SnO2 [Pbcn], F incorporated on the O sublattice (FO)
functional: ML-r2SCAN with HSE06 band edges
remark: further charges may be stable
(+/0) thermodynamic transition level above the valence band edge: 3.09 eV

Pd2Ga6Sn [P-1]
functional: ML-r2SCAN+rVV10
formation energy per atom: -0.23 eV atom⁻¹

Mg3TeS2 [Immm]
functional: ML-r2SCAN
ion-clamped dielectric constant: 6.01

GaN channel with an a-Sr0.6Ga0.4O0.87N0.22 dielectric
functional: ML-r2SCAN with hybrid band edges
remark: a learned potential made the glass; this method failed a lab check
Ec(Sr0.6Ga0.4O0.87N0.22) - Ec(GaN): 0.77 eV

Sr4Ta2O9 [P312]
functional: ML-r2SCAN
elastic shear modulus: 41.6 GPa

Y2Th2N3 [R-3m], neutral vacant Y site (VY), Y-rich
functional: ML-r2SCAN
formation energy: 2.86 eV

CoNi3Si2 [Ibam]
functional: ML-r2SCAN
bulk modulus B0: 210 GPa

CuC6N4H6 [Pccn]
functional: ML-r2SCAN+rVV10
electron band mass: 11.6 mₑ